These calculated values have been blurred a little, so none is exact

rhombohedral LaAlO3 (space group R-3c), first-neighbour pair formed by Ca on the La sublattice and a single Sr atom replacing La by approximate HSE06 -> complex binding energy, Ca_La(0) + Sr_La(-1) → Ca_La–Sr_La(-1) -0.34 eV
hexagonal La2O3, Sr on La's site next to Y on La's site by approximate HSE06 (remark: the host may rearrange around Sr_La–Y_La(+1)) -> ε(+1/0) referenced to the valence band edge 0.28 eV
monoclinic ZrO2, Ca occupying one Zr site adjacent to a single O vacancy by approximate HSE06 (remark: the host may rearrange around Ca_Zr–v_O(+2); a lower state of Ca_Zr–v_O(+2) may be missing) -> position of the +2/0 level above the VBM 0.59 eV
YF3 (space group Pnma), migration of interstitial O, orthorhombic, charge 0 by approximate r2SCAN -> activation energy for migration (in all three dimensions) 0.05 eV
α-Al2O3, complex of a C_Al substitution and Ti replacing an Al atom by approximate HSE06 (remark: C_Al–Ti_Al(0) has rearranged away from the named sites) -> neutral complex dissociation energy 1.55 eV
BN (space group F-43m), Cl in interstitial configuration [-1], zinc-blende by approximate r2SCAN (remark: The final single points moved r2SCAN's barrier by +0.13 eV, so it depends on the k-points, or on which electronic state a run finds; At the highest saddle the closed shell isn't the lowest electronic state; If the spin changes on the way, to 2 unpaired electrons, the barrier in r2SCAN in the smaller cell could be as low as 2.69 eV) -> long-range migration barrier (in all three dimensions) 2.61 eV
HfSiO4 (space group I41/amd), Na atom at an interstitial site [+1], zircon-type by approximate r2SCAN -> diffusion barrier (along [0 0 1]) 0.07 eV
diamond cubic Si, interstitial N beside C on the Si site by approximate HSE06 -> charge-neutral pair binding energy 0.52 eV
beta-SiC, N on C's site next to a vacancy of C by approximate HSE06 -> binding energy associated with N_C(+1) + v_C(+1) → N_C–v_C(+2) -0.43 eV
cubic CdTe, substitutional chlorine on the tellurium sublattice next to indium on the cadmium site by approximate HSE06 -> neutral binding energy 0.89 eV
monoclinic HfO2 (space group P21/c), La on Hf's site next to N on O's site by approximate HSE06 (remark: La_Hf–N_O(0) has rearranged away from the named sites; the host may rearrange around La_Hf–N_O(0)) -> binding energy (positive if they attract) (between neutral defects) 2.02 eV
Sc2O3 (space group Ia-3), migration of interstitial Ga, bixbyite, charge +3 by approximate r2SCAN -> energy barrier for diffusion (excluding formation) (in all three dimensions) 1.45 eV
Hf0.5Zr0.5O2 in hafnia's polar orthorhombic form, with Hf and Zr in alternate (001) planes, La on the Zr sublattice and one Ta atom in place of a host Hf atom side by side by approximate HSE06 -> pair binding energy (La_Zr(-1) + Ta_Hf(+1) → La_Zr–Ta_Hf(0)) 0.06 eV
bixbyite Y2O3, vacancy of O next to a vacancy of O by approximate HSE06 -> fixed-charge binding energy for v_O(+1) + v_O(+1) → v_O–v_O(+2) -0.17 eV
2H-MoS2 (space group P63/mmc), Cl substituting for S next to an O atom occupying a S site by approximate HSE06 -> binding energy associated with Cl_S(+1) + O_S(0) → Cl_S–O_S(+1) 0.06 eV
rutile GeO2 (space group P42/mnm), complex of fluorine at an oxygen site and a germanium vacancy by approximate HSE06 (remark: F_O–v_Ge can rearrange into a lower defect) -> transition level above valence band (-2/-3) 1.49 eV